| crystal | space group | method | bandwidth of hyperbolic dispersion [eV] |
|---|---|---|---|
| CaY7Pd3Pt5 intermetallic | Cmce | ML-r²SCAN | 0.000 |